Rough figures, taken from calculations and perturbed at random.

Within approximate r2SCAN meta-GGA, the ideal work of separation with unrelaxed surfaces for the a-ZrO₂/crystalline TaWC₂ interface, interfacial oxygen 7 nm⁻² (remark: a learned potential made the glass) comes to 2.9 J/m2.
We consider an interstitial H atom paired with a C atom occupying a Si lattice site in β-Si₃N₄, for which the approximate r2SCAN meta-GGA pair binding energy (C_Si⁻² + Hᵢ⁻¹ -> (C_Si-Hᵢ)⁻³, positive = bound) is about 1.18 eV.
The table lists the approximate r²SCAN+rVV10 ideal work of separation (W_sep) for a film of TaSi₂(101̄0) [P6₄22] on InGaP₂(100) [P4̄m2] [zincblende (110)] (remark: this method failed a lab check: work of separation) as about 2.2 J/m2.
Going by approximate HSE06 hybrid DFT, the change in ΔEv and ΔEc (GaP − Si) for C_Si at the GaP/Si(001) heterointerface (1.69×10¹⁴ per cm²) should be about 0.03 eV.
The approximate r²SCAN+rVV10 data give the ideal work of separation (W_sep) for a film of NbP(001) [I4₁md] on YRh₂(100) [Fd3̄m] as 4.13 J/m2.
For the valence band offset ΔEv (positive if lower in the substrate) of TbN(100) [Fm3̄m] on AlAsO₄(011̄2) [P3₁21] (remark: 4f levels left out), approximate r²SCAN+rVV10 with HSE06 band edges yields about 3.83 eV.
According to approximate HSE06 hybrid DFT, the relative energy for Ga-site substitution in the fourth In₀.₅Ga₀.₅P atomic layer (main interface site = 0) for Mg in place of Al, Ga or In at the interface of In0.5Al0.5P on In0.5Ga0.5P(001) (1.55×10¹⁴ per cm²) equals -0.02 eV.
